Surrogate-model predictions

According to estimated r²SCAN+rVV10, C15 YPt₂ (110) deposited on zinc-blende zinc telluride (110) (remark: this method failed a lab check: work of separation) has a work of separation of 1.3 J/m².
At the estimated r²SCAN+rVV10 level, cubic zirconium carbide (100) deposited on tetragonal molybdenum dioxide (001) shows a work of separation of 2.7 J/m².
At the estimated r²SCAN+rVV10 level, tetragonal MnIr (112) deposited on rhombohedral yttrium oxyfluoride (0001) (remark: this method failed a lab check: work of separation) shows a work of separation of 0.6 J/m².
At the estimated r²SCAN+rVV10 level, I41/amd Sn(110) on P4/mbm V3B2(110) shows a work of separation of 3.4 J/m².
According to estimated r²SCAN+rVV10, ruthenium aluminide (110) bonded to MnP-structured iridium monosilicide (011) (remark: this method has passed no lab check, and failed one on pairs that react) has a work of separation of 4 J/m².
At the estimated r²SCAN+rVV10 level, cubic germanium (100) deposited on orthorhombic Rb₂Se₃ (010) shows a work of separation of 0.8 J/m².
According to estimated r²SCAN+rVV10, hexagonal Zr₅Ge₃ (101̄0) deposited on fcc palladium (100) has a work of separation of 5 J/m².
According to estimated r²SCAN+rVV10, Ga(010) on TiSi2(001) (C49 structure) (remark: this method has passed no lab check, and failed one on pairs that react) has a work of separation of 1.9 J/m².
According to estimated r²SCAN+rVV10, P6/mmm LaZn5(11-21) on I-42m V3S(110) has a work of separation of 2.4 J/m².
At the estimated r²SCAN+rVV10 level, C15 YPt₂ (110) deposited on pyrochlore gadolinium stannate (110) (remark: this method failed a lab check: work of separation) shows a work of separation of 2.2 J/m².
At the estimated r²SCAN+rVV10 level, MAX-phase Ti₂GaN (0001) deposited on α-Cr₂O₃ (011̄2) (remark: this method failed a lab check: work of separation) shows a work of separation of 4.5 J/m².
According to estimated r²SCAN+rVV10, Pnma IrGe(001) on Fm-3m Pd(100) has a work of separation of 3.6 J/m².
According to estimated r²SCAN+rVV10, P-3m1 TiTe2(0001) on Cmcm ZrSi(001) has a work of separation of 1.1 J/m².
According to estimated r²SCAN+rVV10, B2 TiTc (110) deposited on monoclinic gallium oxide (100) (remark: this method failed a lab check: work of separation) has a work of separation of 1.5 J/m².
According to estimated r²SCAN+rVV10, bcc tungsten (110) deposited on orthorhombic strontium carbonate (100) (remark: this method failed a lab check: work of separation) has a work of separation of 1 J/m².
According to estimated r²SCAN+rVV10, fcc silver (111) deposited on orthorhombic dimolybdenum carbide (010) has a work of separation of 2.8 J/m².
According to estimated r²SCAN+rVV10, P-62m Pd2Ge(10-10) on C2/m Nb2Se(001) has a work of separation of 1.7 J/m².
According to estimated r²SCAN+rVV10, trigonal Hf₂N₂S (0001) deposited on rhombohedral Ca₂Pt₃O₈ (0001) has a work of separation of 0.5 J/m².
According to estimated r²SCAN+rVV10, paraelectric barium aluminate (0001) deposited on tetragonal zirconia (100) has a work of separation of 2.1 J/m².
At the estimated r²SCAN+rVV10 level, monoclinic HZO (001) [ferroelectric hafnia (100)] deposited on tetragonal platinum(II) sulfide (101) shows a work of separation of 0.9 J/m².
According to estimated r²SCAN+rVV10, monoclinic tantalum diantimonide (001) deposited on hexagonal cobalt (0001) has a work of separation of 3.7 J/m².
According to estimated r²SCAN+rVV10, spinel magnesium indium sulfide (100) deposited on cubic argon (100) has a work of separation of 0.1 J/m².
According to estimated r²SCAN+rVV10, orthorhombic palladium monosilicide (101) deposited on rock-salt cadmium oxide (100) (remark: this method failed a lab check: work of separation) has a work of separation of 1.4 J/m².
At the estimated r²SCAN+rVV10 level, hexagonal Hf₅Ge₃ (101̄0) deposited on cubic yttrium monoselenide (100) shows a work of separation of 2 J/m².